Machine-learning estimates, not calculations

1. CsCl-type PrCd(111)/hexagonal MoTe₂(0001) stack: ML-estimated r²SCAN+rVV10 (remark: this method failed a lab check: work of separation) work of separation 1.09 J m-2
2. cubic AlAs(110)/olivine-type BeAl₂O₄(101) stack: ML-estimated r²SCAN+rVV10 work of separation 1.14 J m-2
3. Pmmn Cu3Al(001) on I4/mcm Co2B(101): ML-estimated r²SCAN+rVV10 work of separation 3.39 J m-2
4. cubic LaS(100)/orthorhombic PtGe(011) stack: ML-estimated r²SCAN+rVV10 work of separation 1.75 J m-2
5. Ima2 Ca2Al2O5(010) on P63mc AlN(11-20): ML-estimated r²SCAN+rVV10 work of separation 2.64 J m-2
6. Fm-3m Pd(111) on P-421m BaS3(101): ML-estimated r²SCAN+rVV10 (remark: this method failed a lab check: work of separation) work of separation 1.5 J m-2
7. B-terminated ScB₂(11−21)–Pd(001) interface: ML-estimated r²SCAN+rVV10 (remark: this method has passed no lab check, and failed one on pairs that react) work of separation 4.27 J m-2
8. orthorhombic ZrPtGe(001)/cubic ScAs(100) stack: ML-estimated r²SCAN+rVV10 work of separation 1.95 J m-2
9. face-centered cubic Ag(100)/tetragonal TaAs(103) stack: ML-estimated r²SCAN+rVV10 work of separation 1.62 J m-2
10. orthorhombic MoO₃(100)/cubic ZnS(100) stack: ML-estimated r²SCAN+rVV10 work of separation 0.55 J m-2
11. P21/m ZrTe3(10-1) on Fd-3m NdPt2(110): ML-estimated r²SCAN+rVV10 work of separation 1.88 J m-2
12. L21 Co₂MnAl(100)/tetragonal VNi₃(101) stack: ML-estimated r²SCAN+rVV10 work of separation 4.91 J m-2
13. P63/mmc Be(10-10) on P-62m Pd2Si(0001): ML-estimated r²SCAN+rVV10 work of separation 3.35 J m-2
14. Ta-terminated tungsten carbide-type TaN(10−12)–Ir(111) interface: ML-estimated r²SCAN+rVV10 (remark: this method has passed no lab check, and failed one on pairs that react) work of separation 5.48 J m-2
15. hexagonal ZnO(10-10)/enargite-type Cu₃PSe₄(110) stack: ML-estimated r²SCAN+rVV10 work of separation 0.67 J m-2
16. tetragonal TiAl(101)/tetragonal YSi₂(001) stack: ML-estimated r²SCAN+rVV10 work of separation 3 J m-2
17. cubic SrPd₂(111)/monoclinic Ag₂SiS₃(001) stack: ML-estimated r²SCAN+rVV10 (remark: this method failed a lab check: work of separation) work of separation 1.69 J m-2
18. MgSiN₂(100)–NiAl(110) interface: ML-estimated r²SCAN+rVV10 (remark: this method failed its lab check) work of separation 1.81 J m-2
19. hexagonal Zn(0001)/β-W(110) stack: ML-estimated r²SCAN+rVV10 work of separation 3.59 J m-2
20. hexagonal TaSi₂(10-10)/fcc Pd(100) stack: ML-estimated r²SCAN+rVV10 work of separation 4.42 J m-2
21. monoclinic TaAs₂(10-1)/CsCl-type YbPd(110) stack: ML-estimated r²SCAN+rVV10 work of separation 1.91 J m-2
22. tetragonal Pt₃Ge(211)/CsCl-type NdHg(111) stack: ML-estimated r²SCAN+rVV10 work of separation 3.44 J m-2
23. Mg-terminated MgB₂(0001)–RuAl(110) interface: ML-estimated r²SCAN+rVV10 (remark: this method has passed no lab check, and failed one on pairs that react) work of separation 3.16 J m-2
24. α-cristobalite-type SiO₂(111)–Ce(001) interface: ML-estimated r²SCAN+rVV10 (remark: this method failed a lab check: a work of adhesion's change between two substrates) work of separation 1.7 J m-2
25. fluorite-type PrH₂(110)/orthorhombic Hf₃AlN(010) stack: ML-estimated r²SCAN+rVV10 work of separation 1.97 J m-2
26. orthorhombic ZrGeTe₄(010)/tetragonal CuInSe₂(110) stack: ML-estimated r²SCAN+rVV10 work of separation 0.3 J m-2
27. Fm-3m PbS(110) on P4/nmm AgLaOS(102): ML-estimated r²SCAN+rVV10 work of separation 0.75 J m-2
28. hexagonal ZnO(10-10)/perovskite LaLuO₃(111) stack: ML-estimated r²SCAN+rVV10 work of separation 1.28 J m-2
29. cubic ZnS(110)/orthorhombic PtO₂(100) stack: ML-estimated r²SCAN+rVV10 work of separation 1.24 J m-2
30. monoclinic BiO₂(100)/tetragonal SnO(001) stack: ML-estimated r²SCAN+rVV10 work of separation 0.29 J m-2
31. α-Ta(100)/TaN(10-10) (P-62m) stack: ML-estimated r²SCAN+rVV10 work of separation 4.48 J m-2
32. defect chalcopyrite ZnIn₂Se₄(100)/cubic CaSe(100) stack: ML-estimated r²SCAN+rVV10 work of separation 0.26 J m-2